Properties predicted by machine learning for known or invented materials.

Formula	Space group	Case	Theory	Remark	Result
CdMn2I6	P-31m	-	ML-r2SCAN+U+rVV10	-	electron effective mass 0.79 m0
BaxPb1−xTiO3 (x = 0.5)/LaGaO3 heterojunction, (001) orientation, at the in-plane lattice constant of KTaO3	-	-	an ML model of a dielectric-dependent hybrid+SOC	this method failed a lab check	barrier height for holes going from the first layer to the second layer 0.89 eV
monoclinic Ti15AlIn9Bi2O48	Cm	-	ML-r2SCAN	-	ε_∞ 5.36
Cu3TiS4	P-43m	-	ML-r2SCAN	-	orientation-averaged linear expansion coefficient α(300 K) 13.7 ×10⁻⁶ K⁻¹
amorphous Si–Mg–O–N (27.3 at.% Si, 15.4 at.% Mg, 32.1 at.% O and 25.2 at.% N)	-	-	ML-r2SCAN+rVV10	a learned potential made the glass	gravimetric density 2.85 g/cm³
monoclinic GeIrTe	P21/c	Te and Ir on each other's sites, charge: 0	ML-r2SCAN	-	E_f (close antisite pair) 4.45 eV
Ta3Ti/a-HfO2	-	-	ML-r2SCAN	a learned potential made the glass	rigid work of separation 3.65 J/m2
Sn-terminated CaSnO3 (010) with a Pb (001) overlayer	-	-	ML-r2SCAN+rVV10	this method failed a lab check	W_sep 0.81 J/m2